Predictions of a model fitted to DFT for real and hypothetical materials (not first-principles results)

We ran ML-r²SCAN+rVV10 on Hf0.91B0.09Ox glass (remark: a learned potential made the glass) and found that its average cation coordination number is 6.21. When hafnium silicon oxynitride glass (Hf0.7Si0.3O0.633N0.911) is calculated with ML-r²SCAN+rVV10 (remark: a learned potential made the glass), the average cation coordination number is 5.31. We ran ML-r²SCAN+rVV10 on Ge0.65Ga0.35Ox glass (remark: a learned potential made the glass) and found that its average cation coordination number is 4.30. When amorphous Ti72Se28 oxide is calculated with ML-r²SCAN+rVV10 (remark: a learned potential made the glass), the average cation coordination number is 5.04. When Mg0.5Te0.38Bi0.12Ox glass is calculated with ML-r²SCAN+rVV10 (remark: a learned potential made the glass), the average cation coordination number is 4.64. When amorphous Fe49Sc35Al16 oxynitride with 32% N is calculated with ML-r²SCAN+rVV10 (remark: a learned potential made the glass), the average cation coordination number is 4.91. When Si0.5La0.44Ti0.06Ox glass is calculated with ML-r²SCAN+rVV10 (remark: a learned potential made the glass), the average cation coordination number is 5.54. We ran ML-r²SCAN+rVV10 on zinc indium oxide glass (In/(Zn+In) = 0.39) (remark: a learned potential made the glass) and found that its average cation coordination number is 4.68. When Hf0.67Nb0.24Ta0.09Ox glass is calculated with ML-r²SCAN+rVV10 (remark: a learned potential made the glass), the average cation coordination number is 6.26. We ran ML-r²SCAN+rVV10 on Ta0.38Zr0.36Si0.26Ox glass (remark: a learned potential made the glass) and found that its average cation coordination number is 5.40. We ran ML-r²SCAN+rVV10 on Pb0.85Ta0.15Ox glass (remark: a learned potential made the glass) and found that its average cation coordination number is 4.62. We ran ML-r²SCAN+rVV10 on Zr0.63Ti0.23Al0.14Ox glass (remark: a learned potential made the glass) and found that its average cation coordination number is 6.12. We ran ML-r²SCAN+rVV10 on amorphous Al64Zr15La13Ti8 oxide (remark: a learned potential made the glass) and found that its average cation coordination number is 5.27. We ran ML-r²SCAN+rVV10 on amorphous Si83Al10Co7 oxide (remark: a learned potential made the glass) and found that its average cation coordination number is 4.01. We ran ML-r²SCAN+rVV10 on amorphous Zn77Zr14Hf9 oxide (remark: a learned potential made the glass) and found that its average cation coordination number is 4.64. We ran ML-r²SCAN+rVV10 on silicon aluminum tungsten oxynitride glass (Si0.74Al0.15W0.11O1.48N0.37) (remark: a learned potential made the glass) and found that its average cation coordination number is 4.15. When Ta0.47Si0.25P0.15Nb0.13Ox glass is calculated with ML-r²SCAN+rVV10 (remark: a learned potential made the glass), the average cation coordination number is 4.90. When amorphous Cu74Ge26 oxide is calculated with ML-r²SCAN+rVV10 (remark: a learned potential made the glass), the average cation coordination number is 4.50. When amorphous La49Mo40Zn11 oxide is calculated with ML-r²SCAN+rVV10 (remark: a learned potential made the glass), the average cation coordination number is 6.15. When Bi0.53Te0.47Ox glass is calculated with ML-r²SCAN+rVV10 (remark: a learned potential made the glass), the average cation coordination number is 4.85. When Al0.83Mg0.12B0.05Ox glass is calculated with ML-r²SCAN+rVV10 (remark: a learned potential made the glass), the average cation coordination number is 4.51. We ran ML-r²SCAN+rVV10 on Hf0.43La0.39B0.18Ox glass (remark: a learned potential made the glass) and found that its average cation coordination number is 6.14. We ran ML-r²SCAN+rVV10 on Ta0.59Pb0.34Ge0.07Ox glass (remark: a learned potential made the glass) and found that its average cation coordination number is 5.60. When Ta0.48Ge0.31Ti0.21Ox glass is calculated with ML-r²SCAN+rVV10 (remark: a learned potential made the glass), the average cation coordination number is 5.09.